Estimates from a network trained on simulations for possibly hypothetical materials (not calculations):

ML-r2SCAN+rVV10 with HSE06 band edges run on monolayer MoS2/Hf (0001) (remark: this method failed a lab check) finished: φBn = 0.9 eV
ML-r2SCAN+rVV10 with HSE06 band edges run on monolayer GaSe/Au (110) (remark: this method failed a lab check) finished: φBn = 0.8 eV
ML-r2SCAN+rVV10 with HSE06 band edges run on monolayer GaS/Rh (110) (remark: this method failed a lab check) finished: φBn = 1.0 eV
ML-r2SCAN+rVV10 with HSE06 band edges run on monolayer GaTe/VSe2 (remark: this method failed a lab check) finished: φBn = 1.4 eV
ML-r2SCAN+rVV10 with HSE06 band edges run on monolayer WSe2/RuAl (110) (remark: this method failed a lab check) finished: φBn = 0.9 eV
ML-r2SCAN+rVV10 with HSE06 band edges run on monolayer PbI2 on Mg(0001) (remark: this method failed a lab check) finished: φBn = -0.3 eV
ML-r2SCAN+rVV10 with HSE06 band edges run on monolayer Bi2Te3/Bi (01-12) (remark: this method failed a lab check) finished: φBn = -0.7 eV
ML-r2SCAN+rVV10 with HSE06 band edges run on monolayer arsenene/Cu (100) (remark: this method failed a lab check) finished: φBn = 0.7 eV
ML-r2SCAN+rVV10 with HSE06 band edges run on monolayer HfS2/PtTe (remark: this method failed a lab check) finished: φBn = 0.3 eV
ML-r2SCAN+rVV10 with HSE06 band edges run on monolayer Bi2Se3 on ZrSiS (remark: this method failed a lab check) finished: φBn = -0.5 eV
ML-r2SCAN+rVV10 with HSE06 band edges run on monolayer GaSe on 1T-TaS2 (remark: this method failed a lab check) finished: φBn = 1.8 eV
ML-r2SCAN+rVV10 with HSE06 band edges run on monolayer α-In2Se3 (tetrahedral In down)/TaS2 (remark: this method failed a lab check) finished: φBn = 1.4 eV
ML-r2SCAN+rVV10 with HSE06 band edges run on monolayer WSi2N4 on Td-MoTe2 (remark: this method failed a lab check) finished: φBn = 1.7 eV
ML-r2SCAN+rVV10 with HSE06 band edges run on monolayer antimonene/Ga (010) (remark: this method failed a lab check) finished: φBn = 0.8 eV
ML-r2SCAN+rVV10 with HSE06 band edges run on monolayer PdS2/TaN (100) (remark: this method failed a lab check) finished: φBn = 1.0 eV
ML-r2SCAN+rVV10 with HSE06 band edges run on monolayer HfSe2/Nb2CS2 (remark: this method failed a lab check) finished: φBn = 0.9 eV
ML-r2SCAN+rVV10 with HSE06 band edges run on monolayer WS2/Mo (100) (remark: this method failed a lab check) finished: φBn = 0.7 eV
ML-r2SCAN+rVV10 with HSE06 band edges run on monolayer PtTe2 on In(101) (remark: this method failed a lab check) finished: φBn = 0.6 eV
ML-r2SCAN+rVV10 with HSE06 band edges run on monolayer MoSi2N4 on Ti2CCl2 (remark: this method failed a lab check) finished: φBn = 1.4 eV
ML-r2SCAN+rVV10 with HSE06 band edges run on monolayer SnO/Al (110) (remark: this method failed a lab check) finished: φBn = 1.6 eV
ML-r2SCAN+rVV10 with HSE06 band edges run on monolayer GeS/Zn (10-10) (remark: this method failed a lab check) finished: φBn = 0.9 eV
ML-r2SCAN+rVV10 with HSE06 band edges run on monolayer α-In2Se3 (tetrahedral In down) on Ti(0001) (remark: this method failed a lab check) finished: φBn = 0.6 eV
ML-r2SCAN+rVV10 with HSE06 band edges run on monolayer BiOCl/VN (100) (remark: this method failed a lab check) finished: φBn = -0.4 eV
ML-r2SCAN+rVV10 with HSE06 band edges run on monolayer WS2/Tl (0001) (remark: this method failed a lab check) finished: φBn = 0.3 eV